# Neural-network predictions for known or invented materials

When trigonal TaVC in #156 is calculated with ML-r²SCAN, quasi-harmonic to first order, the mean linear thermal expansion coefficient at 300 K from r2SCAN is 5 ppm/K.
We ran ML-r²SCAN on Y3Ir2Al3 in P4/ncc and found that its predicted energy band gap is 0.0 eV.
When crystalline RuAlMo2 deposited on a-Al2O3, interfacial oxygen 2 nm⁻² is calculated with ML-r²SCAN (remark: a learned potential made the glass; this method failed a lab check), the effective metal work function is 4.5 eV.
We ran ML-HSE on triclinic Tl4GeSiS6 in #1 and found that its high-frequency dielectric constant is 6.4.